| compound | symmetry | functional | result |
|---|---|---|---|
| Ba2 Co1 La2 Mo2 O12 | P1 | ML-r2SCAN+U | average electron effective mass 4.1 m₀ |
| Ni2 Pd1 | Cmcm | ML-GGA-PBEsol | electron-phonon resistivity at 300 K 2.99 μΩ cm |